Estimates, from a fitted model

Each compound, then its ML-estimated bulk modulus [gigapascals]
CoH$_{2}$ (cobalt(II) hydride) 140
Hf$_{2}$FeRh$_{5}$ 210
Os$_{4}$Sb$_{12}$Y 110
Im$\bar{3}$ CaCu$_{3}$Ti$_{3.95}$Zr$_{0.05}$O$_{12}$ 210
Pb1 S4 Si1 Tl2 25
SnZnO$_{2}$ 57
Ba$_{2}$C 20
Mg$_{0.94}$Mn$_{0.06}$Cr$_{2}$O$_{4}$ 190
AlNi5As5O15 100
SrSb$_{2}$ 33
MgCoSi$_{2}$O$_{6}$ 130
GaClO 32
Fe$_{0.42}$Mg$_{0.58}$O 160
SrNi$_{3}$Ti$_{4}$O$_{12}$ 200
F$\bar{4}$3m Zn$_{0.87}$Mn$_{0.13}$S 75
Al0.46Fe0.54O2H 150
As$_{12}$SOs$_{4}$ 150
R$\bar{3}$m BiAsTeO$_{2}$ 74
Sr$_{2}$GeO$_{4}$ (strontium orthogermanate) 90
In4SiS7 41
Li$_{2}$CuF$_{4}$ 55
Fd$\bar{3}$m Sr$_{3}$Mo$_{3}$N 61
LiReS$_{4}$ 27
B$_{0.93}$C$_{0.07}$N$_{0.67}$ 170
NbAs$_{0.99}$Sb$_{0.01}$ 180
NaC10 100
Al2Te0.97Se0.03O6 230
SnNi$_{2}$ 160
Ti$_{2}$Se$_{5}$O$_{14}$ 34
Ti$_{3}$Si$_{0.36}$Sn$_{0.64}$C$_{2}$ 170
BaPrP$_{14}$ 36
GaSn$_{2}$ 52